- Rb2Ba3LiSi3Ag3S12 in P-4b2, native S interstitial, in the growth that favours it most: ML-r2SCAN with HSE06 band edges (remark: further charges may be stable) formation energy with Fermi level in mid gap 0.99 eV
- KZnAlS3 in Cc, K-on-Zn antisite, in the growth that favours it most: ML-r2SCAN+rVV10 with HSE06 band edges (remark: further charges may be stable) formation energy with Fermi level in mid gap 1.34 eV
- Pb3GeO5 in P21, Ce substituting for Pb, in the growth that favours it most: ML-r2SCAN with HSE06 band edges (remark: further charges may be stable) formation energy with Fermi level in mid gap 0.80 eV
- chalcopyrite MgGeAs2, Al substituting for Mg, in the growth that favours it most: ML-r2SCAN with HSE06 band edges (remark: further charges may be stable) formation energy with Fermi level in mid gap 0.46 eV
- La6MoO12 in R-3, C substituting for O, in the growth that favours it most: ML-r2SCAN with HSE06 band edges (remark: further charges may be stable) formation energy with Fermi level in mid gap 2.35 eV
- Sc2Mo3O12 in R-3c, interstitial H atom: an ML model of the study of a defect (r2SCAN, against HSE06's band edges) (remark: further charges may be stable) defect's formation energy in mid-gap, under the growth that favours it 0.05 eV
- sodalite-type Ca4Al6O13, H substituting for O, in the growth that favours it most: ML-r2SCAN with HSE06 band edges (remark: further charges may be stable) formation energy with Fermi level in mid gap 0.45 eV
- ZnAu2O4 in Imma, O vacancy, in the growth that favours it most: ML-r2SCAN with HSE06 band edges (remark: further charges may be stable) formation energy with Fermi level in mid gap 1.35 eV
- TlAlF4 in C2/c, Li substituting for Al, in the growth that favours it most: ML-r2SCAN with HSE06 band edges (remark: further charges may be stable) formation energy with Fermi level in mid gap -0.25 eV
- Lu2SeS2 in Fddd, missing Se atom: an ML model of the study of a defect (r2SCAN+rVV10, against HSE06's band edges, with one trapped carrier's self-interaction removed) (remark: further charges may be stable) defect's formation energy in mid-gap, under the growth that favours it 1.20 eV
- Mg2SeS in P63/mmc, Li substituting for Mg: an ML model of the study of a defect (r2SCAN, against HSE06's band edges, with one trapped carrier's self-interaction removed) (remark: further charges may be stable) defect's formation energy in mid-gap, under the growth that favours it -0.34 eV
- ScAl7N8 in Cm, missing Al atom, in the growth that favours it most: ML-r2SCAN with HSE06 band edges (remark: further charges may be stable) formation energy with Fermi level in mid gap 6.12 eV
- KZnP in P4/nmm, native Zn interstitial, in the growth that favours it most: ML-r2SCAN with HSE06 band edges (remark: further charges may be stable) formation energy with Fermi level in mid gap 2.67 eV
- CaSc2TiO6 in R3, Ba on Ca's site, in the growth that favours it most: ML-r2SCAN with HSE06 band edges (remark: further charges may be stable) formation energy with Fermi level in mid gap 1.68 eV
- KNa14U2Sb3S18 in R-3m, Zn on Sb's site, in the growth that favours it most: ML-r2SCAN+rVV10 with HSE06 band edges (remark: further charges may be stable) formation energy with Fermi level in mid gap 0.92 eV
- Li2S in Fm-3m, missing Li atom, in the growth that favours it most: ML-r2SCAN with HSE06 band edges (remark: further charges may be stable) formation energy with Fermi level in mid gap 0.06 eV
- Sc2Se3 in Fddd, Fe substituting for Sc, in the growth that favours it most: ML-r2SCAN+rVV10 with HSE06 band edges (remark: further charges may be stable) formation energy with Fermi level in mid gap 0.65 eV
- MgHg2ZnTe4 in I-42m, Gd on Mg's site, in the growth that favours it most: ML-r2SCAN+rVV10 with HSE06 band edges (remark: further charges may be stable) formation energy with Fermi level in mid gap 0.85 eV
- Ti2MoO4(PO4)2 in Pbcn, Ti-on-Mo antisite, in the growth that favours it most: ML-r2SCAN with HSE06 band edges (remark: further charges may be stable) formation energy with Fermi level in mid gap 3.52 eV
- Be4BPS4 in Pmn21, Sc substituting for Be: an ML model of the study of a defect (r2SCAN, against HSE06's band edges, with one trapped carrier's self-interaction removed) (remark: further charges may be stable) defect's formation energy in mid-gap, under the growth that favours it 2.28 eV
- B4N in R-3m, missing N atom, in the growth that favours it most: ML-r2SCAN with HSE06 band edges (remark: further charges may be stable) formation energy with Fermi level in mid gap 1.52 eV
- LuTaO4 in P2/c, Zr substituting for Lu, in the growth that favours it most: ML-r2SCAN with HSE06 band edges (remark: further charges may be stable) formation energy with Fermi level in mid gap -1.25 eV
- Ba3U2VS9 in P-3m1, interstitial B atom: an ML model of the study of a defect (r2SCAN+rVV10, against HSE06's band edges) (remark: further charges may be stable) defect's formation energy in mid-gap, under the growth that favours it 1.68 eV
- In2O3 in Pbcn, As on O's site: an ML model of the study of a defect (r2SCAN, against HSE06's band edges) (remark: further charges may be stable) defect's formation energy in mid-gap, under the growth that favours it 1.98 eV
- LiBePSeS3 in I-4, P vacancy, in the growth that favours it most: ML-r2SCAN with HSE06 band edges (remark: further charges may be stable) formation energy with Fermi level in mid gap 2.36 eV
- InGaS3 in Cmc21, missing S atom, in the growth that favours it most: ML-r2SCAN with HSE06 band edges (remark: further charges may be stable) formation energy with Fermi level in mid gap 1.33 eV
- MgO20P2Br28 in P-1, N on O's site: an ML model of the study of a defect (r2SCAN+rVV10, against HSE06's band edges) (remark: further charges may be stable) defect's formation energy in mid-gap, under the growth that favours it 2.90 eV
- Cd2Si2As3P in C2, O substituting for As, in the growth that favours it most: ML-r2SCAN with HSE06 band edges (remark: further charges may be stable) formation energy with Fermi level in mid gap 2.24 eV
- SiO2 in P3221, Sc substituting for Si, in the growth that favours it most: ML-r2SCAN with HSE06 band edges (remark: further charges may be stable) formation energy with Fermi level in mid gap 1.49 eV
- BAsO4 in P3121, N substituting for O, in the growth that favours it most: ML-r2SCAN with HSE06 band edges (remark: further charges may be stable) formation energy with Fermi level in mid gap 4.29 eV
- tetragonal NbO(PO4), Cr substituting for Nb, in the growth that favours it most: ML-r2SCAN with HSE06 band edges (remark: further charges may be stable) formation energy with Fermi level in mid gap 0.68 eV
- Si2AsPCl2 in P21, S substituting for Cl: an ML model of the study of a defect (r2SCAN+rVV10, against HSE06's band edges, with one trapped carrier's self-interaction removed) (remark: further charges may be stable) defect's formation energy in mid-gap, under the growth that favours it 1.11 eV